# A fitted model's guesses

With ML-r2SCAN meta-GGA, we obtain for LaZn3 [Fm-3m] a CIE 1976 lightness of 84.6.
With ML-r2SCAN+rVV10, we obtain for cubic LaPd3(110) on top of hexagonal Mg(10-10) a CPD of 0.57 eV.
Calculations on monoclinic Cs3In3(AsO4)4 [C2/c] with ML-r2SCAN meta-GGA yield an energy separation between the two lowest conduction bands of 1.24 eV.
Calculations on tetragonal La2GeWO8 [I-4] (at 300 K) with ML-r2SCAN meta-GGA yield a percentage of the inverse lifetime of heat-carrying phonons due to four-phonon collisions of 6.2.
With ML-r2SCAN meta-GGA, we obtain for rhombohedral Ba3TeO6 [R-3] an effective electron mass in the c direction of 0.53 m₀.
With ML-r2SCAN meta-GGA, we obtain for CaTiIr2Ga [I-4m2] an imaginary part of the dielectric constant due to interband transitions at 1.5 eV of 17.7.
Calculations on Ba4Zr8Ga4Sn2C7 [Imm2] with ML-r2SCAN meta-GGA yield an atomization energy per atom of 5.66 eV per atom.
Calculations on monoclinic Fr2NaCa2CdB24H28 [P21] with ML-r2SCAN shifted to the HSE06 gap yield an Abbe value of 29.7.
With ML-r2SCAN shifted to the HSE06 gap, we obtain for trigonal SrCd(SeO4)2 [P-3] a long-wavelength index of refraction of 1.73.
Calculations on monoclinic Y6Sc4Al6FePd4 [P2/m] with ML-r2SCAN meta-GGA yield a Ranganathan–Ostoja-Starzewski anisotropy index of 0.74.
Calculations on triclinic Na3CuNb4O12 (sodium copper niobium oxide) [P-1] with ML-r2SCAN meta-GGA yield a magnetization of 0.007 T.
Calculations on Y6CuK5 [C2/m] with ML-r2SCAN+rVV10 yield a D(EF) with spin-orbit interaction of 0.81 per eV per atom.